The numbers that follow are not calculations or measurements: all are machine-learned estimates of what the specified method would give. Some random noise has been added.

Using ML-predicted r2SCAN, we find that the segregation energy (energy change on moving the dopant from inside the semiconductor to its most stable interface site) for Pd3B on Si(001) with substitutional Be at the interface (remark: an idealized interface) is about -2.58 eV.
ML-predicted r2SCAN puts the segregation energy for a single Ti interstitial at the plane of contact between a-Sc0.6La0.4O1.5 and Si(001) (remark: an idealized interface; a learned potential made the glass) at about -1.8 eV.
As for Au at an interstitial site at the Si(111) face beneath a layer of ScRu (remark: an idealized interface), the minimum segregation energy (interface minus semiconductor interior, at the most favourable site) with ML-predicted r2SCAN comes out at -2.5 eV.
The predicted segregation energy (best interface site versus semiconductor bulk, negative values favour pile-up) for one S atom in an interstitial position where TiRh3 (relaxed from COD 1537861) meets Si(001) (remark: an idealized interface), using ML-predicted r2SCAN, is -3.88 eV.
The interface segregation energy (lowest-energy interface site minus semiconductor bulk site) obtained with ML-predicted r2SCAN for Se at a site normally held by Ge at the Ge(111) face beneath a layer of Sr (fcc) (remark: an idealized interface) is -2.3 eV.
Here the minimum segregation energy (interface minus semiconductor interior, at the most favourable site) for a single Sc interstitial at the interface of SiGe(001) with an overlayer of ScB2 (relaxed from COD 1510831) (remark: an idealized interface) is given by ML-predicted r2SCAN as -1.6 eV.
Question: For a single Pd interstitial at the interface of Cu (fcc) on Ge(110) (remark: an idealized interface), what is the minimum segregation energy (interface minus semiconductor interior, at the most favourable site) in ML-predicted r2SCAN? Answer: -1.6 eV.
Checked the ML-predicted r2SCAN solute segregation energy (energy with the dopant at its preferred interface site less that with it in the semiconductor) for one Zr atom in an interstitial position at the plane of contact between Ru and SiGe(001) (remark: an idealized interface) and got about -3.25 eV.
Note that the ML-predicted r2SCAN segregation energy (dopant energy at the best interface site minus that inside the semiconductor) for the Bi/Ge(111) interface with Ru at an interstitial site (remark: an idealized interface) is -1.3 eV.
Estimated segregation energy (best interface site versus semiconductor bulk, negative values favour pile-up) for the Ca (fcc)/Si(111) interface with a substitutional Mg atom (remark: an idealized interface) (ML-predicted r2SCAN): about -1.27 eV.
Estimated interface segregation energy (referenced to the dopant inside the semiconductor, negative if the best interface site attracts it) for one As atom in place of a host Si atom at the Hf5Ga3/SiGe(001) interface (remark: an idealized interface) (ML-predicted r2SCAN): -1.20 eV.
